Estimated by a model fitted to DFT

Re(0001) on Ti<sub>2</sub>O(10-10) by ML-estimated r2SCAN+rVV10 → work per unit area to separate the interface into two free surfaces 5.4 J/m2
Cr<sub>3</sub>C(011) on hexagonal GaN(11-20) by ML-estimated r2SCAN+rVV10 (remark: this method failed a lab check: work of separation) → work per unit area to separate the interface into two free surfaces 3.4 J/m2
F-43m SiGe(110) on P4/nmm PrOCl(001) by ML-estimated r2SCAN+rVV10 → work per unit area to separate the interface into two free surfaces 0.3 J/m2
CuS(0001) on TmMg(110) by ML-estimated r2SCAN+rVV10 → work per unit area to separate the interface into two free surfaces 3.4 J/m2
C2/m Nb2Se(100) on P-4m2 InGaP2(100) [zincblende (110)] by ML-estimated r2SCAN+rVV10 (remark: this method failed a lab check: work of separation) → work per unit area to separate the interface into two free surfaces 1.3 J/m2
RuAl(110) on Nb<sub>3</sub>Si<sub>2</sub>(100) by ML-estimated r2SCAN+rVV10 → work per unit area to separate the interface into two free surfaces 4.2 J/m2
YAg(100) on Na<sub>3</sub>As(0001) by ML-estimated r2SCAN+rVV10 (remark: this method failed a lab check: work of separation) → work per unit area to separate the interface into two free surfaces 0.9 J/m2
Pm-3m YbPd(111) on Im-3m Nb(110) by ML-estimated r2SCAN+rVV10 → work per unit area to separate the interface into two free surfaces 3.1 J/m2
interface between Hf(0001) and ReB<sub>2</sub>(10−10) by ML-estimated r2SCAN+rVV10 (remark: this method has passed no lab check, and failed one on pairs that react) → reversible work per unit area to separate the interface into two free surfaces 5.5 J/m2
LaRu<sub>2</sub>(100) on Ni(100) by ML-estimated r2SCAN+rVV10 → work per unit area to separate the interface into two free surfaces 3.8 J/m2
I4/mmm Hf3Te2(001) on I4/m Hf5Te4(100) by ML-estimated r2SCAN+rVV10 → work per unit area to separate the interface into two free surfaces 0.4 J/m2
CaAg(010) on Hf(0001) by ML-estimated r2SCAN+rVV10 → work per unit area to separate the interface into two free surfaces 1.9 J/m2
FeAl<sub>3</sub>Si<sub>2</sub>(001) on Ni<sub>3</sub>Se<sub>2</sub>(01-12) by ML-estimated r2SCAN+rVV10 → work per unit area to separate the interface into two free surfaces 2.2 J/m2
interface between Rh(111) and MoO<sub>2</sub>(100) by ML-estimated r2SCAN+rVV10 (remark: this method has passed no lab check, and failed one on pairs that react) → reversible work per unit area to separate the interface into two free surfaces 2.1 J/m2
AlN(10-10) on KI(110) by ML-estimated r2SCAN+rVV10 → work per unit area to separate the interface into two free surfaces 0.6 J/m2
Au(111) on LaNi<sub>2</sub>(110) by ML-estimated r2SCAN+rVV10 → work per unit area to separate the interface into two free surfaces 3 J/m2
P-421c Pd4S(001) on I-4 Zr3Te(100) by ML-estimated r2SCAN+rVV10 → work per unit area to separate the interface into two free surfaces 4.1 J/m2
Bi(0001) on RuB<sub>2</sub>(100) by ML-estimated r2SCAN+rVV10 → work per unit area to separate the interface into two free surfaces 1.1 J/m2
Nd<sub>2</sub>O<sub>2</sub>S(0001) on PbSb<sub>2</sub>O<sub>6</sub>(11-20) by ML-estimated r2SCAN+rVV10 → work per unit area to separate the interface into two free surfaces 1.4 J/m2
Hf<sub>5</sub>Al<sub>3</sub>N(10-11) on NiAl(110) by ML-estimated r2SCAN+rVV10 → work per unit area to separate the interface into two free surfaces 3.1 J/m2
interface between W(110) and MoB(112) by ML-estimated r2SCAN+rVV10 (remark: this method has passed no lab check, and failed one on pairs that react) → reversible work per unit area to separate the interface into two free surfaces 5.2 J/m2
CuSbS<sub>2</sub>(001) on Ca<sub>3</sub>Ti<sub>2</sub>O<sub>7</sub>(100) by ML-estimated r2SCAN+rVV10 → work per unit area to separate the interface into two free surfaces 0.6 J/m2
Ti<sub>8</sub>Se<sub>3</sub>(001) on ZnSe(110) by ML-estimated r2SCAN+rVV10 (remark: this method failed a lab check: work of separation) → work per unit area to separate the interface into two free surfaces 1.6 J/m2
K(110) on Au(100) by ML-estimated r2SCAN+rVV10 → work per unit area to separate the interface into two free surfaces 1.3 J/m2
Pd(111) on CdF2(111) (fluorite structure) by ML-estimated r2SCAN+rVV10 (remark: this method failed a lab check: a work of adhesion's change between two substrates) → reversible work per unit area to separate the interface into two free surfaces 0.9 J/m2
Pm-3m TbZn(111) on R-3c Cr2O3(0001) by ML-estimated r2SCAN+rVV10 (remark: this method failed a lab check: work of separation) → work per unit area to separate the interface into two free surfaces 3.8 J/m2
Pm-3m SrHg(100) on P63/mmc Mg(0001) by ML-estimated r2SCAN+rVV10 → work per unit area to separate the interface into two free surfaces 1.5 J/m2
Pm-3m TbHg(111) on Pnma MgB4(001) by ML-estimated r2SCAN+rVV10 (remark: this method failed a lab check: work of separation) → work per unit area to separate the interface into two free surfaces 2.6 J/m2
CrSb(10-10) on MnGa(001) by ML-estimated r2SCAN+rVV10 → work per unit area to separate the interface into two free surfaces 2.7 J/m2
Ni<sub>2</sub>B(110) on hexagonal CdSe(10-10) by ML-estimated r2SCAN+rVV10 (remark: this method failed a lab check: work of separation) → work per unit area to separate the interface into two free surfaces 2 J/m2
NiB(010) on PbF<sub>2</sub>(111) by ML-estimated r2SCAN+rVV10 (remark: this method failed a lab check: work of separation) → work per unit area to separate the interface into two free surfaces 0.7 J/m2
P6/mmm NbB2(0001) on R-3c Al2O3(01-12) by ML-estimated r2SCAN+rVV10 (remark: this method failed a lab check: work of separation) → work per unit area to separate the interface into two free surfaces 2.3 J/m2